Estimates, from a fitted model

For each compound: ML-estimated enthalpy of formation ΔH_f [eV/atom]; ML-estimated thermal conductivity [W m⁻¹ K⁻¹]; ML-estimated volume per atom [Å³]; ML-estimated rigidity modulus [GPa]
Mg7Pb (Fm-3m): -0.08 28 23.5 17.7
Cu₀.₉K₀.₁I: -0.45 0.67 29.4 10.7
BaTe₃Se₂O₁₂: -1.35 1.3 15.86 19.8
Be₂Si: -0.08 42 11.67 107
ZrCu2: -0.17 22 15.29 43.6
Fe₃N₂: -0.16 13 9.61 91
PdHg₂Fe: -0.06 22 16.73 26.4
Cu₄Te₃: -0.12 4.7 20.7 20.1
CuLa₂CaO₅ (Pnma): -3.01 2.7 13.83 58
RhBr3: -0.59 2.0 25.5 13.4
Cs3CoF6 (I4/mmm): -2.74 0.9 20.5 11.2
Bi₂SeO₆: -1.11 1.5 14.01 39.9
Bi₂In₆Sr₄O₉: -1.94 2.0 19.13 31.8
As₂Cr₃: -0.28 3.2 14.56 57
LiH3F4: -2.07 2.8 8.89 12.4
CuCo₂Ge: -0.10 52 11.59 69